ML estimates for materials that may not exist (not simulated directly):

When IrO$_{2}$ (100) on a GdVO$_{4}$ (100) substrate is calculated with ML-r²SCAN+rVV10 (remark: this method failed a lab check), the work of separation is 1.57 J/m².
When AgInS$_{2}$ (101) on a cubic ZnS (110) substrate is calculated with ML-r²SCAN+rVV10 (remark: this method failed a lab check), the work of separation is 0.54 J/m².
We ran ML-r²SCAN+rVV10 on P-3m1 HfTe2(0001) on C2/m Pt3Si(11-1), fit 2 (remark: this method failed a lab check) and found that its work of separation is 0.96 J/m².
We ran ML-r²SCAN+rVV10 on Zn (0001) on a CrSi$_{2}$ (10$\bar{1}$0) substrate (remark: this method failed a lab check) and found that its work of separation is 2.33 J/m².
We ran ML-r²SCAN+rVV10 on monoclinic Ga$_{2}$O$_{3}$ (100) on a ZnCN$_{2}$ (110) substrate (remark: this method failed a lab check) and found that its work of separation is 0.56 J/m².
When GaAs (110) on a CuGaS$_{2}$ (103) substrate is calculated with ML-r²SCAN+rVV10 (remark: this method failed a lab check), the work of separation is 1.14 J/m².
When C2/m Ga2O3(100) on P63/mmc BaAgSb(0001) is calculated with ML-r²SCAN+rVV10 (remark: this method failed a lab check), the work of separation is 0.56 J/m².
When cubic LaAlO$_{3}$ (110) on an α-W (110) substrate is calculated with ML-r²SCAN+rVV10 (remark: this method failed a lab check), the work of separation is 2.20 J/m².